## SiGa₂Sc₆ (Immm)
ML-r2SCAN results
fraction of daylight transmitted by a 10-nm-thick film: 27.6 %

## VCoRh₆ (I4/mmm)
ML-r2SCAN results
fraction of daylight transmitted by a 10-nm-thick film: 8.8 %